Formula; Functional; Remark; Valence band lineup (first layer measured from the second layer) [eV]
PbHf₀.₇₅Sn₀.₂₅O₃/AgNbO₃ grown on KTa₀.₂₅Nb₀.₇₅O₃(001); an ML model of a dielectric-dependent hybrid + spin-orbit coupling; this method failed a lab check; -0.1
AgTa0.5Nb0.5O3/Ba0.5Ca0.5Zr0.25Hf0.75O3 on BaSn0.5Ge0.5O3(001); an ML model of a dielectric-dependent hybrid + spin-orbit coupling; this method failed a lab check; 1.1
β-Al₁.₅Ga₀.₅O₃/β-Al₀.₅In₀.₂₅Ga₁.₂₅O₃ grown on β-Ga₂O₃(010); an ML model of a dielectric-dependent hybrid + spin-orbit coupling; this method failed a lab check; -0.2
β-Al1.25In0.25Ga0.5O3/β-Al0.5Ga1.5O3 on β-Al1.25Ga0.75O3(010); an ML model of a dielectric-dependent hybrid + spin-orbit coupling; this method failed a lab check; -0.2
PbTiO₃/BaZrO₃ grown on PbTiO₃(001); an ML model of a dielectric-dependent hybrid + spin-orbit coupling; this method failed a lab check; 1.3
PbTiO₃/LaAl₀.₅Sc₀.₅O₃ grown on SrTiO₃(001); an ML model of a dielectric-dependent hybrid + spin-orbit coupling; this method failed a lab check; 1.2
KTa₀.₂₅Sb₀.₇₅O₃/SrHf₀.₅Ge₀.₅O₃ grown on Ba₀.₅Pb₀.₅Zr₀.₅Ge₀.₅O₃(001); an ML model of a dielectric-dependent hybrid + spin-orbit coupling; this method failed a lab check; -0.1
BaSnO₃/BiLuO₃ grown on Sr₀.₅Ca₀.₅ZrO₃(001); an ML model of a dielectric-dependent hybrid + spin-orbit coupling; this method failed a lab check; -1.6
Y0.5Bi0.5Al0.5Lu0.5O3/AgNbO3 on Sr0.5Ca0.5SnO3(001); an ML model of a dielectric-dependent hybrid + spin-orbit coupling; this method failed a lab check; 0.2
Ba₀.₅Sr₀.₅HfO₃/YLuO₃ grown on LaSc₀.₂₅In₀.₇₅O₃(001); an ML model of a dielectric-dependent hybrid + spin-orbit coupling; this method failed a lab check; -0.9
AgNbO₃/Ba₀.₅Pb₀.₅Sn₀.₂₅Ti₀.₇₅O₃ grown on BaTiO₃(001); an ML model of a dielectric-dependent hybrid + spin-orbit coupling; this method failed a lab check; 0.2
β-Al₁.₅In₀.₂₅Ga₀.₂₅O₃/β-AlIn₀.₅Ga₀.₅O₃ grown on β-AlGaO₃(010); an ML model of a dielectric-dependent hybrid + spin-orbit coupling; this method failed a lab check; -0.2
Ba₀.₅Sr₀.₅HfO₃/Y₀.₅Bi₀.₅Sc₀.₂₅Lu₀.₇₅O₃ grown on KNbO₃(001); an ML model of a dielectric-dependent hybrid + spin-orbit coupling; this method failed a lab check; -1.6
AgTaO₃/SrSn₀.₂₅Ti₀.₇₅O₃ grown on SrZr₀.₅Ti₀.₅O₃(001); an ML model of a dielectric-dependent hybrid + spin-orbit coupling; this method failed a lab check; 0.5
β-Al₁.₅Ga₀.₅O₃/β-AlGaO₃ grown on β-Al₁.₂₅Ga₀.₇₅O₃(001); an ML model of a dielectric-dependent hybrid + spin-orbit coupling; this method failed a lab check; -0.2
Ba₀.₅Pb₀.₅ZrO₃/LaScO₃ grown on KNb₀.₅Sb₀.₅O₃(001); an ML model of a dielectric-dependent hybrid + spin-orbit coupling; this method failed a lab check; 0.6
β-Al₀.₇₅In₀.₅Ga₀.₇₅O₃/β-AlIn₀.₅Ga₀.₅O₃ grown on β-Ga₂O₃(010); an ML model of a dielectric-dependent hybrid + spin-orbit coupling; this method failed a lab check; 0.1
Ba₀.₅Ca₀.₅TiO₃/NaTaO₃ grown on Ba₀.₅Ca₀.₅TiO₃(001); an ML model of a dielectric-dependent hybrid + spin-orbit coupling; this method failed a lab check; 0.5
β-Al₀.₇₅Ga₁.₂₅O₃/β-AlIn₀.₅Ga₀.₅O₃ grown on β-AlIn₀.₂₅Ga₀.₇₅O₃(010); an ML model of a dielectric-dependent hybrid + spin-orbit coupling; this method failed a lab check; 0.1
β-Al₀.₂₅Ga₁.₇₅O₃/β-Al₀.₇₅In₀.₅Ga₀.₇₅O₃ grown on β-Al₁.₅In₀.₂₅Ga₀.₂₅O₃(001); an ML model of a dielectric-dependent hybrid + spin-orbit coupling; this method failed a lab check; -0.2
LaGa₀.₅Sc₀.₅O₃/Ba₀.₅Sr₀.₅Hf₀.₂₅Sn₀.₇₅O₃ grown on KTa₀.₅Nb₀.₅O₃(001); an ML model of a dielectric-dependent hybrid + spin-orbit coupling; this method failed a lab check; 0.7
PbHfO₃/SrZrO₃ grown on La₀.₅Bi₀.₅LuO₃(001); an ML model of a dielectric-dependent hybrid + spin-orbit coupling; this method failed a lab check; 1.2
K₀.₅Ag₀.₅Ta₀.₇₅Nb₀.₂₅O₃/BaHf₀.₇₅Sn₀.₂₅O₃ grown on PbZrO₃(001); an ML model of a dielectric-dependent hybrid + spin-orbit coupling; this method failed a lab check; 0.7
PbTiO3/Ba0.5Sr0.5TiO3 on KTa0.75Nb0.25O3(001); an ML model of a dielectric-dependent hybrid + spin-orbit coupling; this method failed a lab check; 0.8
β-AlIn₀.₂₅Ga₀.₇₅O₃/β-Al₁.₂₅In₀.₅Ga₀.₂₅O₃ grown on β-Ga₂O₃(2̄01); an ML model of a dielectric-dependent hybrid + spin-orbit coupling; this method failed a lab check; -0.2
β-Al1.5In0.5O3/β-In0.25Ga1.75O3 on β-Ga2O3(010); an ML model of a dielectric-dependent hybrid + spin-orbit coupling; this method failed a lab check; -0.2
SrHf₀.₇₅Ti₀.₂₅O₃/BaTiO₃ grown on Ba₀.₅Pb₀.₅ZrO₃(001); an ML model of a dielectric-dependent hybrid + spin-orbit coupling; this method failed a lab check; -0.6
β-Al₀.₂₅In₀.₂₅Ga₁.₅O₃/β-Al₁.₅In₀.₅O₃ grown on β-Al₀.₂₅Ga₁.₇₅O₃(001); an ML model of a dielectric-dependent hybrid + spin-orbit coupling; this method failed a lab check; 0.3
Ca0.5Pb0.5Zr0.75Sn0.25O3/CaZr0.25Ti0.75O3 on K0.5Ag0.5NbO3(001); an ML model of a dielectric-dependent hybrid + spin-orbit coupling; this method failed a lab check; 1.1
AgTaO₃/BaZr₀.₅Ti₀.₅O₃ grown on SrTiO₃(001); an ML model of a dielectric-dependent hybrid + spin-orbit coupling; this method failed a lab check; 0.7
K0.5Na0.5TaO3/SrZrO3 on BaTiO3(001); an ML model of a dielectric-dependent hybrid + spin-orbit coupling; this method failed a lab check; 0.3
SrZr₀.₅Ti₀.₅O₃/BiInO₃ grown on LaSc₀.₂₅In₀.₇₅O₃(001); an ML model of a dielectric-dependent hybrid + spin-orbit coupling; this method failed a lab check; -0.8